# Values estimated by a neural network for real and hypothetical materials

According to ML-r2SCAN+rVV10, H3IN4Sb2 in C2/c, no. 15 has a m*_DOS,h of 2.13 m_0. At the ML-r2SCAN+U level, Na2MnCr2N6 in C2/m shows a m*_DOS,h of 3.03 m_0. According to ML-r2SCAN+U+rVV10, the technetium indium chloride Tc3In2Cl8 in I41/a, no. 88 has a m*_DOS,h of 7.6 m_0. According to ML-r2SCAN+U, BaClCuO2 in Cmcm, no. 63 has a m*_DOS,h of 5.8 m_0.